Surrogate-model predictions

Calculations on the Co_i-Ta_Hf complex in monoclinic hafnium dioxide (P21/c) with ML-HSE yield a pair binding energy for (Ta_Hf–Co_i) (q = -2) from Ta_Hf (q = -1) + Co_i (q = -1) (energy cost of separating the pair) of 0.32 eV.